Estimates, from a fitted model

# ML-estimated E_g [electron-volts]; ML-estimated average atomic volume [Å³]
Cd2Ge7Mo2O7 1.41, 16.11
Cs0.98Rb0.02FeI3 2.32, 39.1
Te0.42Se0.58 1.11, 28.9
Cu1.2Ag0.8ZnSnS4 1.54, 21.1
Cmcm TiFe2S5 0.34, 17.61
Fm-3m Pb0.96Sr0.04S 0.49, 26.3
Cmcm KPr2Ag3Te5 1.23, 30.6
GaTe0.75Se0.25 1.54, 28.4
Sb1.95La0.05MoO6 2.26, 14.33
Fd-3m Nd1.35La0.65Zr2O7 4.86, 14.00
R-3m KSmSe2 2.96, 29.9
P21/c K3CoO6Ag6 1.52, 17.61
P3121 BaAg2SiS4 2.47, 22.9
Ge0.02Ir2Se5Sn0.98 0.79, 21.3
Lu5Ga0.99Rb0.01S9 2.78, 22.3
Rb2In3AgSe6 1.71, 31.0
CaHoAgS3 2.71, 21.9
Mg2Ga1.96Al0.04Se5 2.39, 23.5
CoPt3O6 0.98, 11.13
RbPO2 5.47, 18.64
PtHg2O4 1.74, 13.92
Ge(ReO4)2 3.28, 14.80
CdS0.95Se0.05 2.35, 25.1
ZnIn1.92Tl0.08Te4 1.42, 32.9